monoclinic Hf3TiO8 (P2/c) / ML-r2SCAN / static dielectric constant: 26.9
HfGeO4(001) covered by Rh(111) / ML-r2SCAN+rVV10 with HSE06 band edges / n-SBH: 2.33 eV
trigonal Ni15Ti4O24 (P-3m1), at 300 K / ML-r2SCAN+U / lattice contribution to thermal conductivity in the isotopically pure limit: 11.8 W/(m·K)
MoO3(100) covered by CuPd(110) / ML-r2SCAN+rVV10 (remark: this method failed a lab check) / work of interfacial separation per unit area: 0.81 J/m2